Neural-network predictions for materials that may not exist

(110) Nb3Se surface (space group #223) / an ML model of the study of adsorption in HSE06+D4 (starting from r2SCAN's structures) / adsorption energy of hydrogen from HSE06 with the D4 dispersion correction -1.0 eV
As10H12Br4N2Pb (space group #12) / ML-r2SCAN+rVV10 / effective mass of a hole (m*h) 1.2 mₑ
ZnS (space group #160), Li dopant on a Zn site / ML-r2SCAN with HSE06 band edges (remark: further charges may be stable) / E(0/−) - E_VBM 0.3 eV
NbV5Sb2 (space group P-4m2), Sb and V on each other's sites, charge: 0 / ML-DFT-r2SCAN / energy required to interchange two atoms on nearby lattice sites 2.5 eV
PbHf15O32 (space group #229) / ML-DFT-r2SCAN / electron band mass 0.7 mₑ
ScPa3Si4Ru4Au12 (space group Cm) / ML-DFT-r2SCAN / incompressibility 154 GPa
Fe3O3(PO4) (space group #160), (11-20) surface / ML-r2SCAN+U / valence band maximum below the vacuum level 7.2 eV
Y3Zr7TlC9Sb (space group #156) / ML-DFT-r2SCAN / heat of formation -0.8 eV per atom
Cs3RbRa4Bi4Te4O24 (space group P-42m) / ML-DFT-r2SCAN / modulus of rigidity (G) 62 GPa
CsScS2 (space group #194) / ML-DFT-r2SCAN / electron band mass 0.6 mₑ
Sr3Mg2Cu2As4 (space group #164), H at an interstitial site / ML-DFT-HSE06 (remark: further charges may be stable) / E(0/−) - E_VBM 0.1 eV
Ga7AlSb8 (space group #216), Si dopant on a Ga site / ML-r2SCAN+rVV10 with HSE06 band edges (remark: further charges may be stable) / E(+/0) - E_VBM 0.9 eV
Fe (space group #225), dilute solid solution of barium / ML-DFT-r2SCAN / heat of solution with respect to the pure elemental solute 6.0 eV
FrLiTe (space group P212121) / ML-DFT-HSE06 / estimated band gap 2.8 eV
interface of Al0.25Ga0.75As0.125Sb0.875 with GaSb, strained to InAs (110) / ML-HSE06 with spin–orbit coupling (remark: this method failed a lab check) / CBM of GaSb relative to Al0.25Ga0.75As0.125Sb0.875 0.0 eV
Ti7Cu3B13Au2 (space group P-1) / ML-DFT-r2SCAN / estimated band gap 0.0 eV